Summary
NdTaS4
ML-estimated band gap: 1.36 eV
Summary
Cu3Fe6CaSe13
ML-estimated Debye temperature: 214 kelvins